ML estimates for real and hypothetical materials (not first-principles results)

Calculations on the Si/Ge₀.₈₄₃₇₅Si₀.₁₅₆₂₅ interface, (001) orientation, at the in-plane lattice constant of Ge₀.₉Sn₀.₁ with ML-HSE06 + spin-orbit coupling (remark: this method failed a lab check) yield a hole barrier from the first layer into the second of -0.39 eV.
Calculations on Si0.3125Ge0.6875/Al0.5Ga0.5As0.5625P0.25Sb0.1875 on GaAs(001) with ML-HSE06 + spin-orbit coupling (remark: this method failed a lab check) yield a hole barrier from the first layer into the second of 0.42 eV.
With ML-HSE06 + spin-orbit coupling, we obtain for the Ga₀.₅In₀.₅P/In₀.₅₆₂₅Al₀.₁₂₅Ga₀.₃₁₂₅As₀.₅P₀.₅ interface, (001) orientation, at the in-plane lattice constant of GaAs (remark: this method failed a lab check) a hole barrier from the first layer into the second of -0.31 eV.
With ML-HSE06 + spin-orbit coupling, we obtain for the Al₀.₆₈₇₅Ga₀.₃₁₂₅As₀.₃₇₅P₀.₆₂₅/Al₀.₅₆₂₅Ga₀.₄₃₇₅As₀.₆₈₇₅P₀.₃₁₂₅ interface, (001) orientation, at the in-plane lattice constant of Al₀.₁₈₇₅Ga₀.₈₁₂₅As (remark: this method failed a lab check) a hole barrier from the first layer into the second of -0.17 eV.
With ML-HSE06 + spin-orbit coupling, we obtain for the ZnSe/Hg₀.₃₇₅Zn₀.₃₁₂₅Cd₀.₃₁₂₅S interface, (110) orientation, at the in-plane lattice constant of Si (remark: this method failed a lab check) a hole barrier from the first layer into the second of 0.30 eV.
Calculations on the Ge₀.₄₀₆₂₅Si₀.₅₉₃₇₅/Sn₀.₆₈₇₅Si₀.₃₁₂₅ interface, (001) orientation, at the in-plane lattice constant of InP with ML-HSE06 + spin-orbit coupling (remark: this method failed a lab check) yield a hole barrier from the first layer into the second of -0.28 eV.
With ML-HSE06 + spin-orbit coupling, we obtain for the GaSb₀.₆₈₇₅As₀.₃₁₂₅/Al₀.₈₁₂₅In₀.₁₈₇₅Sb interface, (001) orientation, at the in-plane lattice constant of GaSb (remark: this method failed a lab check) a hole barrier from the first layer into the second of 0.24 eV.
With ML-HSE06 + spin-orbit coupling, we obtain for the Al₀.₁₂₅In₀.₈₇₅As/Zn₀.₃₇₅Hg₀.₆₂₅Se interface, (110) orientation, at the in-plane lattice constant of InP (remark: this method failed a lab check) a hole barrier from the first layer into the second of 0.40 eV.
Calculations on the Ga₀.₀₆₂₅Al₀.₉₃₇₅N/Zn₀.₆₈₇₅Mg₀.₃₁₂₅O interface, (0001) orientation, at the in-plane lattice constant of GaN with ML-HSE06 + spin-orbit coupling (remark: this method failed a lab check) yield a hole barrier from the first layer into the second of -0.30 eV.
With ML-HSE06 + spin-orbit coupling, we obtain for Si0.5Ge0.5/Ge0.96875Sn0.03125 on Si(001) (remark: this method failed a lab check) a hole barrier from the first layer into the second of -0.62 eV.
Calculations on the AlN/In₀.₁₈₇₅Al₀.₁₈₇₅Ga₀.₆₂₅N interface, (101̄0) orientation, at the in-plane lattice constant of ZnO with ML-HSE06 + spin-orbit coupling (remark: this method failed a lab check) yield a hole barrier from the first layer into the second of -0.53 eV.
With ML-HSE06 + spin-orbit coupling, we obtain for Al0.5625Ga0.4375As0.4375Sb0.5625/In0.6875Ga0.3125Sb on GaAs0.25Sb0.75(001) (remark: this method failed a lab check) a hole barrier from the first layer into the second of -0.76 eV.